Surrogate-model predictions

| Formula | Method | Remark | Result |
|---|---|---|---|
| manganese antimonide (10-10)/titanium carbide (100) interface | ML-estimated r2SCAN+rVV10 | - | work of interfacial separation 1.53 J/m^2 |
| MnPd(110)/germanium(111) interface | ML-estimated r2SCAN+rVV10 | this method failed a lab check: work of separation | work of interfacial separation 2.33 J/m^2 |
| platinum(001)/WC-terminated ζ-Fe2N-structured ditungsten carbide (110) | ML-estimated r2SCAN+rVV10 | this method has passed no lab check, and failed one on pairs that react | work of separation (WoS) 4.78 J/m^2 |
| IrGe(001)/sodium(110) interface | ML-estimated r2SCAN+rVV10 | - | work of interfacial separation 1.57 J/m^2 |
| FeNi3(100)/dicobalt boride (211) interface | ML-estimated r2SCAN+rVV10 | - | work of interfacial separation 4.6 J/m^2 |
| cadmium germanium arsenide (101)/hafnium silicate (100) interface | ML-estimated r2SCAN+rVV10 | - | work of interfacial separation 0.51 J/m^2 |
| SiC2N4(110)/LiC(101) interface | ML-estimated r2SCAN+rVV10 | - | work of interfacial separation 0.3 J/m^2 |
| SrGa2Te4(010)/zinc oxide (0001)A interface | ML-estimated r2SCAN+rVV10 | - | work of interfacial separation 1.04 J/m^2 |